These calculated values have been blurred a little, so none is exact

We ran approximate HSE06 on Ar interstitial migration in Al2O3 (aluminum(III) oxide) (C2/m) (θ-phase, q = 0) and found that its migration barrier along [0 1 0] is 0.2 eV.

When the Mg–Cd complex (MgGa–CdGa) in hexagonal gallium mononitride is calculated with approximate HSE06, the binding energy (positive means attraction) for (Cd_Ga–Mg_Ga)^2- from Cd_Ga^- + Mg_Ga^- is -0.49 eV.

We ran approximate HSE06 on the Zr–Al complex (ZrHf–AlHf) in monoclinic hafnium(IV) oxide and found that its binding energy (positive means attraction) for neutral pair from neutral constituents is 0.27 eV.